At the ML-r²SCAN+U level, double perovskite CrFeLa₂O₆ (space group P2₁/c) shows a vibrational free energy (200 K) of 48.1 meV/atom.
According to ML-DFT-r2SCAN, orthorhombic Al₃Ti₉Sc₄Yb₁₆O₄₈ (space group Cmc2₁) has a hydrostatic bulk modulus of 162 GPa.